Estimates, from a fitted model

Columns: ML-estimated incompressibility [GPa]; ML-estimated formation energy [eV/at.]; ML-estimated thermal conductivity [W/mK]; ML-estimated volume per atom V₀ [Å³]; ML-estimated Debye temperature Θ_D [K]
Pt9V2Sc15O6: 160 -1.87 2.30 15.50 310
Sm2Si3Rh: 100 -0.95 11.4 19.66 380
SnHf2: 120 -0.52 13.0 21.4 270
Al0.02Bi1.98Te1.75Se1.19: 40 -0.23 0.81 31.6 160
Cs4Cr0.02Pb0.98Br6: 10 -1.76 0.307 42.9 110
AgIr3: 260 0.18 73 14.64 330
Li2Ba9Si4SeO9: 53 -2.43 0.99 22.2 280
TlLaO3: 130 -2.31 2.40 15.18 310
CoK4F6: 38 -2.80 1.69 16.95 330
AlFeSe3: 36 -0.72 2.87 21.9 220
ZnO0.96S0.04: 140 -1.80 19.2 12.30 420
GdSbO4: 150 -2.66 5.7 13.14 410
CoMnSr3O6: 130 -2.55 1.66 13.07 420
PdLa2: 47 -0.58 3.69 29.2 160
Fe0.5Mn0.5: 140 -0.03 28.2 11.99 450
V4Li12P4N2O19: 80 -2.46 3.06 9.82 610
Au2HfO5: 160 -1.44 6.6 12.37 320
Mo3Cd2N: 180 -0.06 11.2 15.13 320
CaKF3: 50 -3.74 4.44 16.75 420
Ir2Lu5O12 (space group C2/m, monoclinic): 180 -2.85 3.94 12.40 350
TeCl2: 15 -0.51 1.22 29.7 150
Fe0.612Co0.388: 180 -0.11 111 11.71 480
CrSiTe6: 28 -0.18 1.96 29.8 160
NiCl: 32 -0.67 13.1 17.87 230